In addition, the ML-estimated thermionic work function of LiNdSn is 3.11 eV.